Surrogate-model predictions (not calculations)

Fm-3m Co2FeAl(111) on Fm-3m PbSe(100)
functional: ML-r2SCAN+rVV10 with HSE06 band edges
remark: this method failed a lab check
n-SBH: -0.2 eV